formula & space group & system & functional & remark & result \\
\hline
K$_2$ZrTi$_2$Ga$_6$Au & P4mm & - & ML-r2SCAN+rVV10 & - & product of resistivity and electron mean free path along the most favourable axis 16.6 ×10⁻¹⁶ Ω m² \\
Li3Al4Co2Mo2Pt4Rh & Cm & - & ML-r2SCAN & - & universal anisotropy index A^U 0.39 \\
FrClF6 & R-3 & - & ML-r2SCAN & - & electron effective mass along c 6.1 m_0 \\
ZrNi$_2$P$_2$ & P$\bar{3}$m1 & - & ML-r2SCAN & - & universal anisotropy index A^U 0.221 \\
Sr2Fe2SnMoO12 & P-1 & - & ML-r2SCAN shifted to the HSE06 gap & - & static refractive index n(0) 2.23 \\
Bi5Nb3O15 & Pnc2 & - & ML-r2SCAN+SOC & - & magnitude of the valence-band spin splitting 0.35 meV \\
Ba$_{14}$GaBi & P4/mmm & - & ML-r2SCAN & - & average interband dielectric loss factor ε″ over the 800–2500 nm band 25.5 \\
Ba$_2$ThZn$_6$ & P6/mmm & - & ML-r2SCAN & - & L* 82.8 \\
Sr$_3$B$_2$Te$_6$ & C2/c & Be$_{\mathrm{B}}$, in the growth that favours it most & ML-r2SCAN with HSE06 band edges & further charges may be stable & formation energy in the -1 charge state with the Fermi level at the valence band maximum 1.24 eV \\
Cd$_3$S$_2$Br$_2$ & I2$_1$3 & at 300 K & ML-r2SCAN+rVV10 & - & volumetric heat capacity at constant volume 1.51 MJ/(m³ K) \\
BaBe$_3$Zn$_2$Ni$_4$H$_{13}$ & P312 & - & ML-r2SCAN & - & DOS at the Fermi level 0.142 per eV per atom \\
KNiTeO6 & P312 & - & ML-HSE06 & - & α$_e$ 14.5 Å³ per formula unit \\
LuVBi$_2$ & I4mm & - & ML-r2SCAN+rVV10 & - & volume 25.5 Å3/atom \\
NbSc & Cmcm & - & ML-r2SCAN & - & interband imaginary permittivity ε″ at 1.5 eV 32.7 \\
Sr$_3$CaTe$_4$ & P2/c & - & ML-r2SCAN+rVV10 & - & gap to the next-higher conduction band 0.01 eV \\
UOBr$_2$ & Cm & - & ML-r2SCAN & - & F$_{vib}$ including zero-point energy at 100 K 26.1 meV per atom \\
rhodium tetrafluoride & P2$_1$/c & - & ML-r2SCAN & - & conduction-band polaron mass 8.2 m_0 \\
Sr$_2$Ti$_2$SnO$_8$ & P1 & - & ML-r2SCAN & - & gap to the next-higher conduction band 0.18 eV \\
Ta$_4$Mo & I4/m & - & ML-r2SCAN & - & root-mean-square Fermi velocity 4.97 ×10⁵ m/s \\
GaZn$_2$Al$_3$ & P6/mmm & - & ML-r2SCAN & - & v$_t$ 2.25 km s⁻¹ \\
SrMgSiIn2 & Imm2 & - & ML-r2SCAN & - & interband imaginary permittivity ε″ at 5 eV 4.49 \\
Sr3Ir2Al4 & C2/m & - & ML-r2SCAN & - & root-mean-square Fermi velocity 3.95 ×10⁵ m/s \\
Ag$_2$CdGeSe$_4$ & I$\bar{4}$ & - & ML-r2SCAN & - & F$_{vib}$ including zero-point energy at 1000 K -506 meV per atom \\
Cs$_3$Ba$_2$NpS$_6$ & C2/m & - & ML-r2SCAN+SOC & - & conduction band spin-splitting energy 0.0 meV \\